At the ML-r2SCAN meta-GGA level, a (010)-oriented Ca4Ni3O10 surface (#61) (from the bulk band edges) shows an ionization energy of 6.14 eV.
According to ML-r2SCAN meta-GGA, a (210)-oriented AlCdInTe4 surface (#82) (from the bulk band edges) has an ionization energy of 5.69 eV.
At the ML-HSE06 hybrid DFT level, a (1-10)-oriented N8Ni5O25 surface (#2) (from the bulk band edges) shows an ionization energy of 8.43 eV.
According to ML-r2SCAN meta-GGA, a (201)-oriented IrO16Zr7 surface (#1) (from the bulk band edges) has an ionization energy of 5.57 eV.
According to ML-r2SCAN meta-GGA, a (230)-oriented Al3N4Sc surface (#31) (from the bulk band edges) has an ionization energy of 5.31 eV.
According to ML-r2SCAN meta-GGA, a (0001)-oriented Cl2O7Pd2 surface (#148) (from the bulk band edges) has an ionization energy of 6.40 eV.
According to ML-r²SCAN+U, a (10-14)-oriented C2MgNiO6 surface (#148) (from the bulk band edges) has an ionization energy of 7.42 eV.
According to ML-HSE06 hybrid DFT, a (001)-oriented CuLa5S8 surface (#82) (from the bulk band edges) has an ionization energy of 5.68 eV.